an ML model of a dielectric-dependent hybrid + SOC predicts that β-In0.5Ga1.5O3/β-Al0.25Ga1.75O3, pseudomorphic on β-AlGaO3(010) (remark: this method failed a lab check) has a hole barrier from the first layer into the second of 0.09 eV. ML-r2SCAN with HSE06's shift predicts that a-Al13.1Ti11.7Zr6.2La5.5O63.6 (remark: a learned potential made the glass; this method failed a lab check) has an estimated Tauc gap of 4.45 eV. an ML model of the study of adsorption in HSE06+D4 (starting from r2SCAN's structures) predicts that the (11-20) face of LuBi3Te6 (R-3, #148) has an adsorption energy of OH by HSE06+D4 of 0.14 eV. ML-r²SCAN predicts that the (100) surface of CsYSe2 (Pnma) has an ionization energy of 3.80 eV. ML-r2SCAN+rVV10 gives 1L-GaS contacted by Zn(10-10) a unrelaxed work of separation of 0.31 J/m². ML-r2SCAN+U+rVV10 gives Bi2LaS5 (Imma, #74) an estimated band gap of 0.05 eV. ML-r2SCAN+rVV10 predicts that FrNbTe3 (P6_3mc, #186) has a bulk modulus of 23.0 GPa. ML-r²SCAN predicts that the (11-2) face of Y5U2O12 (C2/m, #12) has an ionization energy of 3.25 eV. ML-r²SCAN predicts that a neutral Sc vacancy in ScMgAg4 (Cmmm) (Sc-rich) has a defect formation energy of 2.15 eV. ML-r²SCAN gives the (10-11) face of Cs4Rb2SbAs (P-6m2, #187) a surface energy of 0.17 J/m2. ML-HSE06 + SOC predicts that Zn0.25Cd0.75Se/ZnSe, pseudomorphic on InP(001) (remark: this method failed a lab check) has an electron barrier from the first layer into the second of 0.57 eV. ML-r²SCAN predicts that RuSO4 (Cc, #9) has a mean electron mass of 2.32 m_e. ML-BEEF-vdW, on RPBE's structures predicts that the (121) face of Y3Ca4In4 (Immm, #71) has an adsorption energy of CO by BEEF-vdW of -1.67 eV. ML-r2SCAN+U gives NdU6WO20 (Cmcm, #63) a shear modulus of 62 GPa. ML-r2SCAN+rVV10 gives the (001) surface of AgZnAlTe3 (Cm) an ionization energy of 5.25 eV. ML-r2SCAN+rVV10 with HSE06 band edges gives N_O in paralaurionite (lead hydroxychloride) (remark: further charges may be stable) a transition level above valence band (+1/0) of 1.05 eV.